In place of calculations or measurements, all entries below give a machine-learned model's estimate of what the named method would yield. Some random noise has been added.

For a system consisting of the W(110)/YAlO3(010) (orthorhombic perovskite structure) interface after the addition of 10.0 atoms/nm² of S (remark: this method failed a lab check: a work of adhesion's change between two substrates), the ML-estimated r2SCAN+rVV10 relaxed interfacial work of separation is 0.7 J/m2.
For the work of separation (relaxed, with the impurity staying on whichever surface gives the lower energy) for the Sn(100)/LaGaO3(120) (orthorhombic perovskite structure) stack with 11.5 atoms/nm² of N between the layers (remark: this method failed a lab check: a work of adhesion's change between two substrates), the ML-estimated r2SCAN+rVV10 value is about 0.2 J/m2.
System: TiAl(101) bonded to Hf-ended SrHfO3(010) (orthorhombic perovskite structure) with C at 6.5 atoms per nm² in between (remark: not checked against measurements); functional: ML-estimated r2SCAN; relaxed film-substrate work of separation: 1.4 J/m2.
Turning to IrSi(011) (MnP structure) coated with Au(001), with Ti at 2/3 monolayer coverage at the boundary (remark: this method has passed no lab check, and failed one on pairs that react), the ML-estimated r2SCAN+rVV10 relaxed work of adhesion amounts to 3.96 J/m2.
Using ML-estimated r2SCAN, we find that the work of separation for NiAl(110) bonded to N-ended ε-Fe2N-type Ta2N(-12-11) with P impurities at 1.2e15 cm⁻² in between (remark: not checked against measurements) is 1.82 J/m².
According to ML-estimated r2SCAN+rVV10, the relaxed film-substrate work of separation for the Pt(001)/SrHfO3(001) (orthorhombic perovskite structure) stack with Mn at a dose of 7.4e14 cm^-2 between the layers (remark: this method failed a lab check: a work of adhesion's change between two substrates) equals 1.7 J/m².
Using ML-estimated r2SCAN, we find that the work of separation (relaxed separated slabs minus the joined interface, per unit area, with the impurity on its preferred side) for Ga2O3(100) (β-gallia structure) coated with Ir(001), with 1.3e15 O atoms per square centimetre at the boundary (remark: not checked against measurements) is 0.2 J/m².
When Sn(100)/WSi2(001) (molybdenum disilicide structure) with 1.3e15 atoms/cm² of B between film and substrate (remark: this method has passed no lab check, and failed one on pairs that react) is treated with ML-estimated r2SCAN+rVV10, the separation energy per unit area (after relaxation, impurity kept on the side that minimizes the energy) is about 1.18 J/m2.
ML-estimated r2SCAN | Pt(001) in contact with Li-ended γ-LiAlO2-type LiAlO2(101) across an interface containing O at a coverage of 0.38 ML (remark: not checked against measurements) | relaxed separation energy per unit area | 0.7 J/m²
The ML-estimated r2SCAN+rVV10 number for the film-substrate work of separation (including relaxation, with the impurity remaining on the surface where it is more stable) of a film of Pd(001) on ZrO2(101) (tetragonal zirconia structure) with an amount of C equivalent to 0.42 ML at the interface (remark: this method failed a lab check: a work of adhesion's change between two substrates) is 0.92 J/m².
The ML-estimated r2SCAN+rVV10 functional places the interfacial work of separation for the In(101)/B-ended TaB2(0001) (aluminium diboride structure) stack with Ti at 0.25 monolayer coverage between the layers (remark: this method has passed no lab check, and failed one on pairs that react) at 2.29 J/m².
System: the Cr(110)/TiB(101) (FeB structure) stack with C impurities at 7.2e14 cm⁻² between the layers (remark: this method has passed no lab check, and failed one on pairs that react); functional: ML-estimated r2SCAN+rVV10; work of separation after relaxation: 3.92 J/m2.
The short answer is that the ML-estimated r2SCAN+rVV10 relaxed work of separation (impurity left on the energetically preferred surface) for the Ag(111)/ζ-Fe2N-type W2C(101) boundary decorated with 1.1e15 O atoms per square centimetre (remark: this method has passed no lab check, and failed one on pairs that react) is about 0.7 J/m².
ML-estimated r2SCAN+rVV10 | Bi(0001)/W-ended W2B(001) (CuAl2 structure) with a sheet density of 1.3e15 F atoms per cm² between film and substrate (remark: this method has passed no lab check, and failed one on pairs that react) | work of separation | 0.60 J/m2
According to ML-estimated r2SCAN, the work of separation (relaxed, with the impurity staying on whichever surface gives the lower energy) for the Hf(0001)/ZrO2(210) (polar orthorhombic hafnia structure) junction incorporating Ti at a coverage of 1.08 ML (remark: not checked against measurements) equals 2.5 J/m².
With exchange and correlation described by ML-estimated r2SCAN, the relaxed interfacial work of separation for an overlayer of Sb(0001) on La2O3(0001) (A-type sesquioxide structure) with an amount of Cl equivalent to 1.43 ML at the buried interface (remark: not checked against measurements) is 0.5 J/m2.
For Cu(001) bonded to W2C(111) (ζ-Fe2N structure) with 12.2 atoms/nm² of H in between (remark: this method has passed no lab check, and failed one on pairs that react), the ML-estimated r2SCAN+rVV10 impurity-modified work of separation is about 2.4 J/m2.
